Estimates for ideal, clean interfaces

Crystal, Method, Remark, Result
Mo₃Si(110) deposited on Ca₃SiO(001), estimated r2SCAN+rVV10, this method failed a lab check: work of separation, work of interfacial separation 2.34 J/m²
Ni(110) deposited on ZrB₁₂(110), estimated r2SCAN+rVV10, -, work of interfacial separation 4.7 J/m²
PdAs₂(111) deposited on TlSbTe₂(0001), estimated r2SCAN+rVV10, this method failed a lab check: work of separation, work of interfacial separation 0.82 J/m²
FePt(001) deposited on AlB2-type YSi₂(10-10), estimated r2SCAN+rVV10, -, work of interfacial separation 3.82 J/m²
BaZnO₂(10-10) deposited on CeO₂(111), estimated r2SCAN+rVV10, -, work of interfacial separation 1.24 J/m²
TaIr₃(110) deposited on PtIn₂(111), estimated r2SCAN+rVV10, -, work of interfacial separation 3.5 J/m²
Pm-3m NdB6(111) on Pna21 CdP2(110), estimated r2SCAN+rVV10, this method failed a lab check: work of separation, work of interfacial separation 0.9 J/m²
Fd-3m MgCu2(100) on P4/mmm NbIr(101), estimated r2SCAN+rVV10, -, work of interfacial separation 3.25 J/m²
WSi₂(101)–Sr(111) interface, estimated r2SCAN+rVV10, "this method has passed no lab check, and failed one on pairs that react", work of separation (WoS) 2.23 J/m²
Pt(100) deposited on Sr₂PdO₃(001), estimated r2SCAN+rVV10, this method failed a lab check: work of separation, work of interfacial separation 1.24 J/m²
B₁₃C₂(01-12) deposited on In(101), estimated r2SCAN+rVV10, -, work of interfacial separation 2.23 J/m²
P3221 CaIr2P2(10-10) on P63mc CdSe(10-10), estimated r2SCAN+rVV10, -, work of interfacial separation 1.19 J/m²
Fm-3m Pt(100) on I41/amd ScVO4(110), estimated r2SCAN+rVV10, this method failed a lab check: work of separation, work of interfacial separation 1.02 J/m²
Os(10-10) deposited on Nb₂Se(001), estimated r2SCAN+rVV10, -, work of interfacial separation 2.72 J/m²
Fm-3m ErAs(100) on P21/c MoO2(010), estimated r2SCAN+rVV10, -, work of interfacial separation 1.3 J/m²
TiRe(100) deposited on ZnSb₂O₆(100), estimated r2SCAN+rVV10, this method failed a lab check: work of separation, work of interfacial separation 4.22 J/m²
Sn(100) deposited on BaAg₂(011), estimated r2SCAN+rVV10, -, work of interfacial separation 1.12 J/m²
Pnnm CrB4(001) on P6/mmm NbB2(0001), estimated r2SCAN+rVV10, -, work of interfacial separation 5.26 J/m²
P4/mmm FeNi(001) on P6222 NbGe2(0001), estimated r2SCAN+rVV10, -, work of interfacial separation 3.73 J/m²
AlB₂(0001) deposited on RuAl₂(001), estimated r2SCAN+rVV10, this method failed a lab check: work of separation, work of interfacial separation 3.14 J/m²
Pm-3m FeCo(110) on I4/mmm TiGa3(101), estimated r2SCAN+rVV10, -, work of interfacial separation 3.83 J/m²
F-43m ZnTe(100) on F-43m SiC(100), estimated r2SCAN+rVV10, -, work of interfacial separation 2.73 J/m²
Fe₃O₄(110) deposited on MgB₇(010), estimated r2SCAN+rVV10, this method failed a lab check: work of separation, work of interfacial separation 2.45 J/m²
Cmcm AgCuS(010) on F-43m Li2AgSb(110), estimated r2SCAN+rVV10, -, work of interfacial separation 1.08 J/m²
HoAs(100) deposited on ThSe₂(100), estimated r2SCAN+rVV10, this method failed a lab check: work of separation, work of interfacial separation 0.58 J/m²
P42/mnm MoO2(001) on R-3m CdCN2(01-12), estimated r2SCAN+rVV10, this method failed a lab check: work of separation, work of interfacial separation 1.21 J/m²
Im-3m Mo(110) on P-6m2 TaN(11-20), estimated r2SCAN+rVV10, -, work of interfacial separation 4.45 J/m²
Immm Nb3B4(001) on Fd-3m C(100), estimated r2SCAN+rVV10, this method failed a lab check: work of separation, work of interfacial separation 4.23 J/m²
ScGe₂(021) deposited on YMg(110), estimated r2SCAN+rVV10, -, work of interfacial separation 2.81 J/m²
P-6m2 WN(10-10) on Pm-3n V3Si(110), estimated r2SCAN+rVV10, -, work of interfacial separation 3.83 J/m²
Pbcn MgNb2O6(100) on Fd-3m ZnFe2O4(111), estimated r2SCAN+rVV10, -, work of interfacial separation 0.91 J/m²
cubic PbTiO₃(100) deposited on Ba₃V₂O₈(01-12), estimated r2SCAN+rVV10, -, work of interfacial separation 1.13 J/m²